Estimates, from a fitted model

For each compound: ML-estimated band gap [eV]; ML-estimated bulk modulus [gigapascals]
SrTe3PtF18: 3.37 20
Sr2DySbO6: 4.04 150
ordered Li0.5K0.5GaS2: 3.82 38
Ca0.98Sr0.02I2: 5.96 14
CsGaBi4O8: 2.70 46
CaGa2Te4: 1.01 28
LiInYb4Se8: 1.49 57
BaSnCu2O4: 1.91 80
SrLi2SiS4: 4.34 47
KSn0.2Ge0.8Cl3 (R3m): 3.39 14
Cs2CuI1.82Br2.18: 1.79 12
InBi0.99Gd0.01O3: 2.80 130
K6Ge2O7: 4.50 42
Ba2P2Se5: 2.02 28
ZnAg2Sn0.02Ge0.98Te4: 0.79 43
CsBaF3: 9.84 37
Cs2SnI5.21Br0.79: 1.29 11
Al0.94In0.06As0.75Sb0.25 (F-43m): 1.75 69
Y0.8Eu0.2Pd3O4: 0.51 190
Ge0.94Ti0.06I2: 1.96 17
CdTe0.93S0.07: 1.46 43
Al2GeS: 1.80 70
Cs4Ba2Fe6O13: 2.84 64
In2(MoO4)3: 3.91 26